Properties predicted by machine learning for real and hypothetical materials:

compound	symmetry	functional	m$_{e}$* [m_0]
orthorhombic La$_{4}$SnSb$_{4}$Ir$_{3}$O$_{24}$	Pmmn	ML-r²SCAN	7.2